Within ML-PBE0, TlCaLaI6 (space group I4mm, #107) is found to have an ε(0) of 8.8.
Zn3MoO6 (space group P21/c) was studied in ML-r²SCAN, where its ε(0) equals 47.1.
Zn2Al2S5 (space group P21, #4) was studied in ML-r²SCAN and r²SCAN+rVV10, where its ε(0) equals 7.6.
lithium hexafluorostannate (space group P-31m, #162) was studied in ML-r²SCAN, where its ε(0) equals 6.55.
Within ML-r²SCAN, lutetium oxyorthosilicate (space group Pnnm, #58) is found to have an ε(0) of 9.1.
Within ML-r²SCAN and r²SCAN+rVV10, Ba4Ti3S10 (space group I4/mmm) is found to have an ε(0) of 125.
Within ML-r²SCAN+rVV10 and HSE06, MnSe2S6 (space group C2, #5) is found to have an ε(0) of 10.5.
Within ML-r²SCAN, ZnGaGeN3 (space group C2221, #20) is found to have an ε(0) of 10.1.
nickel niobate (space group P-1, #2) was studied in ML-r²SCAN and HSE06, where its ε(0) equals 17.7.
GaHfO3 (space group P-31m) was studied in ML-r²SCANh, where its ε(0) equals 11.6.
BaLaHgSe2O (space group Cmcm) was studied in ML-r²SCAN and r²SCAN+rVV10, where its ε(0) equals 18.2.
Within ML-r²SCANh, Pb2Gd22O35 (space group P2/m, #10) is found to have an ε(0) of 22.3.
Na2VAgSe4 (space group Pmc21, #26) was studied in ML-r²SCAN and r²SCAN+rVV10, where its ε(0) equals 9.4.
MgGa2ThN4 (space group Pc, #7) was studied in ML-r²SCANh, where its ε(0) equals 15.4.
Within ML-r²SCAN and r²SCAN+rVV10, ZnIn3AsTe4 (space group P1, #1) is found to have an ε(0) of 12.2.
Within ML-r²SCANh, Mg4Si7O18 (space group Cccm, #66) is found to have an ε(0) of 4.61.
CaAg2SiS4 (space group I-42m, #121) was studied in ML-r²SCAN and r²SCAN+rVV10, where its ε(0) equals 9.9.
Within ML-r²SCAN, Zn2PN3 (space group Imm2, #44) is found to have an ε(0) of 10.5.
Within ML-r²SCAN and HSE06, green phase Y211 is found to have an ε(0) of 18.1.
Sr9Ge4O (space group I4/m, #87) was studied in ML-r²SCAN, where its ε(0) equals 33.7.
RbLiPbO2 (space group C2/m) was studied in ML-r²SCAN, where its ε(0) equals 9.4.
Within ML-r²SCAN+U and HSE06, Ni3Fe2TeO9 (space group P3c1, #158) is found to have an ε(0) of 12.9.
Within ML-r²SCAN, yttrium scandate (space group Pnma, #62) is found to have an ε(0) of 26.3.
Within ML-r²SCAN and r²SCAN+rVV10, BaHgICl (space group P212121, #19) is found to have an ε(0) of 9.4.